{"compound": "amorphous As89Ge11", "method": "ML-r2SCAN+rVV10", "remark": "a learned potential made the glass", "modulus of elasticity in tension [GPa]": 30.2}
{"compound": "C", "space_group": "No. 194", "system": "isolated Ag solute atom", "method": "ML-r2SCAN+rVV10", "solution enthalpy referenced to the pure solute element [eV]": 7.61}
{"compound": "SrSn0.5Ti0.5O3/K0.5Na0.5Ta0.75Nb0.25O3 on SrHfO3(001)", "method": "an ML model of a dielectric-dependent hybrid + spin-orbit coupling", "remark": "this method failed a lab check", "conduction band offset Ec(K0.5Na0.5Ta0.75Nb0.25O3) − Ec(SrSn0.5Ti0.5O3) [eV]": -1.18}
{"compound": "Sm2O3", "space_group": "R-3c", "system": "at 300 K", "method": "ML-r2SCAN meta-GGA", "lattice contribution to thermal conductivity in the isotopically pure limit [W/mK]": 10.1}
{"compound": "Ir2WAl", "space_group": "No. 123", "system": "W–Ir antisite pair, charge: 0", "method": "ML-r2SCAN meta-GGA", "swap energy ΔE_swap for two nearby atoms [eV]": 1.45}
{"compound": "Ba2LaNdBr5F5", "space_group": "No. 15", "method": "ML-r2SCAN+U", "B0 [GPa]": 42.8}
{"compound": "Ta3BeB5", "space_group": "No. 189", "method": "ML-r2SCAN, quasi-harmonic to first order", "r2SCAN-calculated average linear thermal expansivity at T = 300 K [10⁻⁶/K]": 5.9}
{"compound": "TbSi2NiH7", "space_group": "No. 2", "method": "ML-r2SCAN meta-GGA", "ε(0)": 12.9}
{"compound": "interface of AlSb with In0.5Al0.5As0.5Sb0.5 grown on InAs(001)", "method": "ML-HSE06 + spin-orbit coupling", "remark": "this method failed a lab check", "conduction band offset Ec(In0.5Al0.5As0.5Sb0.5) − Ec(AlSb) [eV]": -0.47}
{"compound": "interface of GaSb0.625As0.375 with AlSb0.375P0.625 grown on GaSb(001)", "method": "ML-HSE06 + spin-orbit coupling", "remark": "this method failed a lab check", "valence band offset Ev(GaAs0.375Sb0.625) − Ev(AlP0.625Sb0.375) [eV]": 0.49}
{"compound": "Na3Nd2InO6", "space_group": "P21", "method": "ML-r2SCAN meta-GGA", "remark": "without LO-TO splitting", "ω_max(Γ) [cm⁻¹]": 552}
{"compound": "CrRuO4", "space_group": "No. 14", "method": "ML-r2SCAN meta-GGA", "remark": "without LO-TO splitting", "ω_max(Γ) [cm⁻¹]": 737}
{"compound": "CaCN2(01-12)/TiCoSb(110) stack", "method": "ML-r2SCAN+rVV10 with HSE06 band edges", "valence band offset Ev(CaCN2) − Ev(TiCoSb) [eV]": -2.22}
{"compound": "TaC(100) contact to monolayer GaSe", "method": "ML-r2SCAN+rVV10 with HSE06 band edges", "remark": "this method failed a lab check", "Schottky barrier to the conduction band [eV]": 0.38}
{"compound": "K4TiCoF11", "space_group": "No. 225", "method": "ML-r2SCAN+U", "E_form [eV atom⁻¹]": -3.15}
{"compound": "RbEu2", "space_group": "No. 194", "method": "ML-r2SCAN meta-GGA", "electrical resistivity at 300 K [μΩ-cm]": 52}